Neural-network predictions for materials that may not exist (not first-principles results).

ML-r²SCAN run on MnNi3Ge2 (space group #11) finished: ferromagnetic stabilization energy relative to the lowest competing magnetic order = -21 meV per magnetic atom